Throughout this document, values are a machine-learned model's estimates of what the named functional would produce, not calculations or measurements. Some random noise has been added.

What does estimated r2SCAN+rVV10 give for the relaxed separation energy per unit area of W(110) on Ta-ended tungsten carbide-type TaN(0001) with 0.43 ML of F where the two meet (remark: this method has passed no lab check, and failed one on pairs that react)? 2.4 J/m².
For Al on a host lattice site paired with Ba at a site normally held by Ge at nearest-neighbour distance in germanium (remark: all defects neutral), the pairwise binding energy at the estimated HSE06 level of theory is 1.1 eV.
Estimated r2SCAN predicts the dopant segregation energy for Yb3Si5 on SiGe(001) with an interstitial C atom at the interface (remark: an idealized interface) to be -2.4 eV.
For reference, the estimated HSE06 pair dissociation energy (energy needed to split the neutral pair into isolated neutral defects) for the first-neighbour pair formed by H substituting for Si and an extra O atom between lattice sites in SiGe, ordered as zinc blende (the real alloy is random) is 1.3 eV.
In the case of one Ni atom in place of a host Ga atom and C at a site normally held by P in adjacent positions in the zinc-blende GaP lattice, the pairing energy (isolated neutral defects minus neutral pair, positive if bound) from estimated HSE06 is -0.39 eV.
The estimated HSE06 data give the binding energy (neutral pair relative to its separate neutral parts, positive if bound) for the W_Si substitutional defect directly beside vanadium occupying one Ge site in SiGe, ordered as zinc blende (the real alloy is random) as about 1.8 eV.
Method: estimated HSE06; property: defect-pair binding energy; structure: a single Au interstitial in the first coordination shell of the Ag interstitial in SrTiO3 (I4/mcm) (remark: all defects neutral); value: about 1.7 eV.
For the trap binding energy (last interstitial only, all species neutral, positive if trapped) of the defect in silicon made by adding an extra Al atom between lattice sites to the GeV cluster, estimated HSE06 yields 6.16 eV.
Estimated r2SCAN | a film of CuAu(101) on TiSi2(010) (C49 structure) with 8.8 Ti atoms per square nanometre at the interface (remark: not checked against measurements) | relaxed film-substrate work of separation | 3.1 J/m²
The short answer is that the estimated r2SCAN+rVV10 relaxed adhesion energy (work per area to split the interface, minimized over which surface keeps the impurity) for Bi(0001)/fluorite-type CoSi2(111) with an amount of O equivalent to 1.43 ML between film and substrate (remark: this method has passed no lab check, and failed one on pairs that react) is 0.45 J/m2.
For the N_O substitutional defect with one Ta atom in an interstitial position as its nearest neighbour in In2O3 (Ia-3), the estimated HSE06 binding energy (energy released when two neutral defects form a neutral pair) is 3.6 eV.
For Ca(001) on rhenium diboride-type ReB2(11-20) with B at 8.9 atoms per nm² between them (remark: not checked against measurements), the estimated r2SCAN relaxed work of separation is about 2.76 J/m2.
Evaluating the work of separation (relaxed, with the impurity staying on whichever surface gives the lower energy) for the Sr(111)/ζ-Fe2N-type V2C(111) interface after the addition of S at a dose of 6.0e14 cm^-2 (remark: this method has passed no lab check, and failed one on pairs that react) with estimated r2SCAN+rVV10 gives about 1.53 J/m².
Using estimated r2SCAN+rVV10, we find that the relaxed separation work (lower of the values for leaving the impurity on the film or on the substrate) for the Pb(001)/ζ-Fe2N-type Mo2C(111) interface after the addition of an amount of Cl equivalent to 1.58 ML (remark: this method has passed no lab check, and failed one on pairs that react) is 1.3 J/m2.
The estimated HSE06 functional places the pair binding energy for SiGe, ordered as zinc blende (the real alloy is random) with As at a site normally held by Ge sitting right next to a vacant Ge site (remark: all defects neutral) at about 1.42 eV.
Estimated HSE06 pair binding strength (energy by which the neutral pair lies below its separate neutral constituents) for a pair of adjacent defects in fluorite CeO2 comprising Ta on the Ce sublattice and an interstitial Hf atom: 1.18 eV.
Estimated HSE06 | Sb at a site normally held by O immediately neighbouring N at a site normally held by O in Al2O3 (R-3c) | defect binding energy (pair and separate parts all uncharged, positive means bound) | about 1.72 eV
